Approximate values from a learned model for real and hypothetical materials:

At the ML-HSE06 level, the (101) surface of CsCuF3 in I4/mcm (from the bulk band edges) shows a CBM depth below vacuum of 3.04 eV.

At the ML-HSE06 level, a Ba<sub>2</sub>HgSbAs(001) slab in P2<sub>1</sub>/m (from the bulk band edges) shows a CBM depth below vacuum of 2.05 eV.

According to ML-r²SCAN, a LaVO<sub>4</sub>(101) slab in I4<sub>1</sub>/a (from the bulk band edges) has a CBM depth below vacuum of 2.33 eV.

At the ML-r²SCAN+rVV10 level, an Y<sub>4</sub>GaBi<sub>3</sub>S<sub>12</sub>(1-11) slab in P-1 (from the bulk band edges) shows a CBM depth below vacuum of 4.09 eV.

According to ML-r²SCAN+rVV10, the (10-1) surface of Sr2SnSe3 in C2/c (from the bulk band edges) has a CBM depth below vacuum of 2.56 eV.

At the ML-HSE06 level, a Ba<sub>3</sub>Ti<sub>2</sub>O<sub>5</sub>F<sub>4</sub>(110) slab in P-1 (from the bulk band edges) shows a CBM depth below vacuum of 1.79 eV.

At the ML-HSE06 level, a C<sub>6</sub>H<sub>18</sub>MnN<sub>4</sub>Ga<sub>3</sub>Sn(001) slab in P-1 (from the bulk band edges) shows a CBM depth below vacuum of 1.64 eV.

According to ML-HSE06, the (001) surface of OGeSeS2 in C2/m (from the bulk band edges) has a CBM depth below vacuum of 4.33 eV.

According to ML-r²SCAN, a CuGaSnSe<sub>4</sub>(110) slab in I-4 (from the bulk band edges) has a CBM depth below vacuum of 4.83 eV.

According to ML-r²SCAN+rVV10, a La<sub>2</sub>Te<sub>3</sub>(10-1) slab in C2/m (from the bulk band edges) has a CBM depth below vacuum of 4.05 eV.

According to ML-HSE06, the (20-1) surface of GaVO4 in C2/m (from the bulk band edges) has a CBM depth below vacuum of 4.71 eV.

At the ML-r²SCAN level, the (010) surface of SrAgPO4 in Cmcm (from the bulk band edges) shows a CBM depth below vacuum of 4.00 eV.